{"formula": "rhombohedral KLi2SbCl6", "sg": "R-3", "case": "C_Sb center", "xc": "ML-r2SCAN+rVV10 with HSE06 band edges", "remark": "further charges may be stable", "(0/−1) defect level above the top of the valence band [eV]": 1.82}
{"formula": "Mg3InFeSe6", "sg": "R3", "case": "Mg vacancy", "xc": "ML-r2SCAN+rVV10 with HSE06 band edges", "remark": "further charges may be stable", "(0/−1) defect level above the top of the valence band [eV]": 0.94}
{"formula": "Ag2Al2Te3S", "sg": "C2", "case": "Sb on Te's site", "xc": "ML-r2SCAN+rVV10 with HSE06 band edges", "remark": "further charges may be stable", "(0/−1) defect level above the top of the valence band [eV]": 0.78}
{"formula": "hexagonal Dy2O3", "case": "Co substituting for Dy", "xc": "ML-r2SCAN with HSE06 band edges", "remark": "further charges may be stable; 4f levels left out", "(0/−1) defect level above the top of the valence band [eV]": 2.18}
{"formula": "MgBeSn2N4", "sg": "I-4", "case": "N vacancy", "xc": "ML-DD-RSH-CAM", "remark": "further charges may be stable", "(0/−1) defect level above the top of the valence band [eV]": 2.70}
{"formula": "orthorhombic Si8BC6N", "sg": "Pmn21", "case": "Be_B center", "xc": "ML-HSE06", "remark": "further charges may be stable", "(0/−1) defect level above the top of the valence band [eV]": 0.20}
{"formula": "Mg2ZnS3", "sg": "Cc", "case": "As on S's site", "xc": "ML-r2SCAN with HSE06 band edges", "remark": "further charges may be stable", "(0/−1) defect level above the top of the valence band [eV]": 1.86}
{"formula": "rhombohedral Cu4GeP10", "sg": "R3m", "case": "Ge_P center", "xc": "ML-r2SCAN+rVV10 with HSE06 band edges", "remark": "further charges may be stable", "(0/−1) defect level above the top of the valence band [eV]": 0.03}